ML-DFT (r2SCAN) predicts that the (11-20) facet of Be<sub>4</sub>Cd<sub>8</sub>Se<sub>9</sub>Te<sub>3</sub> (R3m, #160) has a surface energy σ of 0.33 J/m^2.

ML-r2SCAN+rVV10 predicts that the (100) surface of CaAu2Zn9 (I41/amd) has a surface energy σ of 1.23 J/m^2.